Values estimated by a neural network for materials that may not exist:

Within ML-r2SCAN meta-GGA, ZrZnAs2 [Amm2] is found to have a reflectance R(λ_dip) of 43.8 %.
LaMn4Fe15CoGe11 [I-4m2] was studied in ML-r2SCAN meta-GGA, where its reflectance R(λ_dip) equals 46.3 %.
Within ML-r2SCAN meta-GGA, Ca2Cu2Au [Pmn2_1] is found to have a reflectance R(λ_dip) of 51.9 %.
Within ML-r2SCAN meta-GGA, Ca2AuGa4Ge3 [P-4m2] is found to have a reflectance R(λ_dip) of 56.6 %.
Within ML-r2SCAN meta-GGA, Ga12Co11Pd3Au6 [P-6c2] is found to have a reflectance R(λ_dip) of 49.0 %.
Y3Mg3Co [Fd-3m] was studied in ML-r2SCAN meta-GGA, where its reflectance R(λ_dip) equals 52.3 %.
LaNiCuPt2 [P4/nmm] was studied in ML-r2SCAN meta-GGA, where its reflectance R(λ_dip) equals 49.9 %.
Within ML-r2SCAN meta-GGA, La3CuGa3Sn2 [P-62m] is found to have a reflectance R(λ_dip) of 54.4 %.
Sc3In2N [P4_132] was studied in ML-r2SCAN meta-GGA, where its reflectance R(λ_dip) equals 41.8 %.
SrNiRhP2 [I-4m2] was studied in ML-r2SCAN meta-GGA, where its reflectance R(λ_dip) equals 29.5 %.
Within ML-r2SCAN meta-GGA, PdAuS2 [P6_3/mmc] is found to have a reflectance R(λ_dip) of 32.7 %.
In2V3ZnSn4 [P-4m2] was studied in ML-r2SCAN meta-GGA, where its reflectance R(λ_dip) equals 52.0 %.
Mg7Ti [Fm-3m] was studied in ML-r2SCAN meta-GGA, where its reflectance R(λ_dip) equals 70.2 %.
Within ML-r2SCAN meta-GGA, Y3MgSn2 [Immm] is found to have a reflectance R(λ_dip) of 43.0 %.
Within ML-r2SCAN+U, BaCu2O [P4/nmm] is found to have a reflectance R(λ_dip) of 26.4 %.
Hf3TiC4 [R-3m] was studied in ML-r2SCAN meta-GGA, where its reflectance R(λ_dip) equals 39.2 %.
Ba5Ir4Au [P4/mmm] was studied in ML-r2SCAN meta-GGA, where its reflectance R(λ_dip) equals 39.0 %.
Within ML-r2SCAN meta-GGA, SrPtPdGe2 [I4mm] is found to have a reflectance R(λ_dip) of 36.6 %.
Within ML-r2SCAN meta-GGA, Ba3PtAu2 [Cmmm] is found to have a reflectance R(λ_dip) of 27.2 %.
HfSc6AgC4 [Pnma] was studied in ML-r2SCAN meta-GGA, where its reflectance R(λ_dip) equals 36.4 %.
Ta5Nb7 [Cmmm] was studied in ML-r2SCAN meta-GGA, where its reflectance R(λ_dip) equals 45.9 %.
Within ML-r2SCAN meta-GGA, Y2IrGa3 [P6_3/mmc] is found to have a reflectance R(λ_dip) of 45.6 %.
Within ML-r2SCAN meta-GGA, Co2PtGe [I-4m2] is found to have a reflectance R(λ_dip) of 52.6 %.
Within ML-r2SCAN meta-GGA, Y12Mg45ScFe [Pm-3m] is found to have a reflectance R(λ_dip) of 62.5 %.
La2NiAg2 [Cmce] was studied in ML-r2SCAN meta-GGA, where its reflectance R(λ_dip) equals 48.7 %.
Within ML-r2SCAN meta-GGA, Mg9In2Ni [P4/mmm] is found to have a reflectance R(λ_dip) of 75.5 %.
Mg2CoSb4PtRh4 [P2/c] was studied in ML-r2SCAN meta-GGA, where its reflectance R(λ_dip) equals 40.8 %.
Sr5Cu [P4/mmm] was studied in ML-r2SCAN meta-GGA, where its reflectance R(λ_dip) equals 43.7 %.
NiIrRu2 [I4/mmm] was studied in ML-r2SCAN meta-GGA, where its reflectance R(λ_dip) equals 72.8 %.
NiPtAl [Pnma] was studied in ML-r2SCAN meta-GGA, where its reflectance R(λ_dip) equals 48.4 %.
BaSr7Fe4O16 [P-6m2] was studied in ML-r2SCAN meta-GGA, where its reflectance R(λ_dip) equals 11.2 %.
Within ML-r2SCAN meta-GGA, BaCaMg2Au4 [R-3m] is found to have a reflectance R(λ_dip) of 48.4 %.